Ga2Ni2Sn (space group P4/mbm); ML-r2SCAN meta-GGA; maximum plasma frequency: 6.12 eV
MnPd14Ge (space group P3m1); ML-r2SCAN meta-GGA; maximum plasma frequency: 3.78 eV
Fe5Ge (space group C2/m); ML-r2SCAN meta-GGA; maximum plasma frequency: 5.38 eV
Mg2TaBi (space group P4/mmm); ML-r2SCAN meta-GGA; maximum plasma frequency: 5.18 eV
InCoSe2 (space group R-3m); ML-r2SCAN meta-GGA; maximum plasma frequency: 2.30 eV
Fe4La5Ba (space group P4/mmm); ML-r2SCAN meta-GGA; maximum plasma frequency: 2.86 eV
SrMg2Ni2 (space group C2/m); ML-r2SCAN meta-GGA; maximum plasma frequency: 4.24 eV
Zr3Sc7Ga4Ir5 (space group Pm); ML-r2SCAN meta-GGA; maximum plasma frequency: 2.71 eV
Sc3Cr3Ru10B4 (space group Amm2); ML-r2SCAN meta-GGA; maximum plasma frequency: 3.66 eV
Tb16MgCd3PdRh3 (space group I4/mmm); ML-r2SCAN meta-GGA; maximum plasma frequency: 1.85 eV
SrAgH2 (space group Cmcm); ML-r2SCAN meta-GGA; maximum plasma frequency: 5.06 eV
Ru5Mg (space group P4/mmm); ML-r2SCAN meta-GGA; maximum plasma frequency: 6.59 eV